Estimates from a network trained on simulations

- Y6SeO12 [R-3]: ML-r²SCAN longitudinal sound speed 6.95 km/s
- Sr4ZnBi2 [R-3m]: ML-r2SCAN+rVV10 longitudinal sound speed 3.03 km/s
- BaAu3Ga2 [P6/mmm]: ML-r²SCAN longitudinal sound speed 3.14 km/s
- La2RuIrSi4 [Amm2]: ML-r²SCAN longitudinal sound speed 5.23 km/s
- TiPtAl [Pnma]: ML-r²SCAN longitudinal sound speed 5.00 km/s
- ZrRu [P4/nmm]: ML-r²SCAN longitudinal sound speed 5.69 km/s
- MgRuB4 [Cmmm]: ML-r²SCAN longitudinal sound speed 9.25 km/s
- Ni2PtZn [P4/mmm]: ML-r²SCAN longitudinal sound speed 4.92 km/s
- Ba3Sr13Y28Mg7Pt21 [I-42m]: ML-r²SCAN longitudinal sound speed 3.31 km/s
- Sc2SnS4 [C2/m]: ML-r2SCAN+rVV10 longitudinal sound speed 5.25 km/s
- LaAgIn2V [Imm2]: ML-r²SCAN longitudinal sound speed 3.83 km/s
- Mg2Ta9Be36C28 [P4/mmm]: ML-r²SCAN longitudinal sound speed 8.89 km/s
- YRh3Ge2 [Cmcm]: ML-r²SCAN longitudinal sound speed 5.25 km/s
- GaCrRhO6 [P42nm]: ML-r2SCAN+U longitudinal sound speed 7.85 km/s
- HfZr5SnAs4N2 [P4/nmm]: ML-r²SCAN longitudinal sound speed 4.97 km/s
- K3Al3As2 [R-3m]: ML-r2SCAN+rVV10 longitudinal sound speed 4.13 km/s
- Y2GeAs [Cmcm]: ML-r²SCAN longitudinal sound speed 5.19 km/s
- Sc6Co16Al7 [Fm-3m]: ML-r²SCAN longitudinal sound speed 6.18 km/s
- La4CoCd [F-43m]: ML-r²SCAN longitudinal sound speed 2.99 km/s
- AgGa2S4 [Fd-3m]: ML-r²SCAN longitudinal sound speed 4.79 km/s
- Mo8Ir [Fmmm]: ML-r²SCAN longitudinal sound speed 6.24 km/s
- YbNb12Ga9As4Pt [P-6m2]: ML-r²SCAN longitudinal sound speed 5.54 km/s
- V2Fe [I4/mmm]: ML-r²SCAN longitudinal sound speed 6.08 km/s
- full-Heusler Ba2AuSb: ML-r2SCAN+rVV10 longitudinal sound speed 3.00 km/s